Surrogate-model predictions

SrHfO3(010) covered by Pd(100) by ML-estimated r²SCAN+rVV10 (remark: this method failed a lab check: work of separation) -> work of interfacial separation 1.5 J/m²
Cmcm ZrSi(010) on I-4 Cu2ZnSnSe4(100) by ML-estimated r²SCAN+rVV10 (remark: this method failed a lab check: work of separation) -> work of interfacial separation 1.41 J/m²
Im-3m Li(110) on Ibam Ba2ZnSb2(010) by ML-estimated r²SCAN+rVV10 (remark: this method failed a lab check: work of separation) -> work of interfacial separation 0.7 J/m²
Ta5Si3(211) covered by SiTe2(0001) by ML-estimated r²SCAN+rVV10 -> work of interfacial separation 2.62 J/m²
CaF2(110) covered by AgCuS(010) by ML-estimated r²SCAN+rVV10 -> work of interfacial separation 0.27 J/m²
interface between Ce(111) and fluorite-type PbF2(111) by ML-estimated r²SCAN+rVV10 (remark: this method failed a lab check: a work of adhesion's change between two substrates) -> work of separation (WoS) 1.7 J/m²
NbB2(0001) covered by CaAg(010) by ML-estimated r²SCAN+rVV10 -> work of interfacial separation 2.37 J/m²
ErMg(100) covered by TmAu(100) by ML-estimated r²SCAN+rVV10 -> work of interfacial separation 2.81 J/m²
Fm-3m Ir2P(110) on P-3m1 CaCd2As2(0001) by ML-estimated r²SCAN+rVV10 (remark: this method failed a lab check: work of separation) -> work of interfacial separation 1.65 J/m²
Al(111) covered by BaAg5(0001) by ML-estimated r²SCAN+rVV10 -> work of interfacial separation 1.88 J/m²
Cu2CdSiTe4(110) covered by NbFeSb(110) by ML-estimated r²SCAN+rVV10 -> work of interfacial separation 1.63 J/m²
Pm-3m LiTl(110) on F-43m CdS(100) by ML-estimated r²SCAN+rVV10 (remark: this method failed a lab check: work of separation) -> work of interfacial separation 1.04 J/m²
SrNbO3(010) covered by LaNi2(100) by ML-estimated r²SCAN+rVV10 -> work of interfacial separation 2.18 J/m²
Be(0001) on Ta3N5(110) (pseudobrookite structure) by ML-estimated r²SCAN+rVV10 (remark: this method failed its lab check) -> work of separation (WoS) 1.56 J/m²
ScPdSb(110) covered by TlBr(110) by ML-estimated r²SCAN+rVV10 -> work of interfacial separation 1.08 J/m²
Pmmn CuTe(001) on Pna21 ZnSiN2(100) by ML-estimated r²SCAN+rVV10 (remark: this method failed a lab check: work of separation) -> work of interfacial separation 0.43 J/m²